Within ML-DFT (r2SCAN), orthorhombic BaRe₃Sb₂Pt₂Rh [Ibam, No. 72] is found to have an interband ε2 (1 eV) of 19.8.
half-Heusler BiPdHo was studied in ML-DFT (r2SCAN), where its interband ε2 (1 eV) equals 7.3.
Within ML-DFT (r2SCAN), orthorhombic Ga₂Ta₃Ce₃ [Pmmm, No. 47] is found to have an interband ε2 (1 eV) of 47.8.
hexagonal SnYNb₄C₂ [P6̄m2, No. 187] was studied in ML-DFT (r2SCAN), where its interband ε2 (1 eV) equals 38.6.
Ca4MnCo3O12 [Im-3m] was studied in ML-r2SCAN+U, where its interband ε2 (1 eV) equals 4.42.
Within ML-DFT (r2SCAN), orthorhombic Ga₂RhSc [Cmcm, No. 63] is found to have an interband ε2 (1 eV) of 25.3.
Within ML-DFT (r2SCAN), monoclinic ZnAl₂Rh [Cm, No. 8] is found to have an interband ε2 (1 eV) of 22.2.
tetragonal SnCe [P4/mmm, No. 123] was studied in ML-DFT (r2SCAN), where its interband ε2 (1 eV) equals 33.2.
Within ML-DFT (r2SCAN), orthorhombic Co₂TiB₄ [Immm, No. 71] is found to have an interband ε2 (1 eV) of 32.2.
Within ML-DFT (r2SCAN), trigonal Zn₂Cu₃Sr₄ [P3̄m1, No. 164] is found to have an interband ε2 (1 eV) of 29.3.
tetragonal Ir₂MgZrB [P4/mbm, No. 127] was studied in ML-DFT (r2SCAN), where its interband ε2 (1 eV) equals 14.0.
orthorhombic PdIrCu₃Mg [Amm2, No. 38] was studied in ML-DFT (r2SCAN), where its interband ε2 (1 eV) equals 40.7.
Within ML-DFT (r2SCAN), Ca3Pd2CuPt3 [P-62m] is found to have an interband ε2 (1 eV) of 30.8.
Within ML-DFT (r2SCAN), LaYIrAu [Amm2] is found to have an interband ε2 (1 eV) of 27.9.
Y5Ge25Pt4Rh6 [P4mm] was studied in ML-DFT (r2SCAN), where its interband ε2 (1 eV) equals 32.8.
hexagonal CaMg₈Ag₃As₈Pd₆ [P6₃mc, No. 186] was studied in ML-DFT (r2SCAN), where its interband ε2 (1 eV) equals 13.1.
La2Ta3CoS7 [Cmcm] was studied in ML-DFT (r2SCAN), where its interband ε2 (1 eV) equals 7.2.
tetragonal Ga₂AgY₂ [P4/mbm, No. 127] was studied in ML-DFT (r2SCAN), where its interband ε2 (1 eV) equals 29.4.
orthorhombic Zr₄Mg₅Y [Cmmm, No. 65] was studied in ML-DFT (r2SCAN), where its interband ε2 (1 eV) equals 40.6.
Within ML-DFT (r2SCAN), orthorhombic AlIr₅ [Cmmm, No. 65] is found to have an interband ε2 (1 eV) of 62.
Within ML-DFT (r2SCAN), LaZn3In [Cmme] is found to have an interband ε2 (1 eV) of 25.6.
Within ML-DFT (r2SCAN), orthorhombic Zn₂CuYb [Cmcm, No. 63] is found to have an interband ε2 (1 eV) of 42.0.
hexagonal AlNi₉Cr₂ [P6/m, No. 175] was studied in ML-DFT (r2SCAN), where its interband ε2 (1 eV) equals 58.
La2Au4Ga3Sn [P-4m2] was studied in ML-DFT (r2SCAN), where its interband ε2 (1 eV) equals 22.9.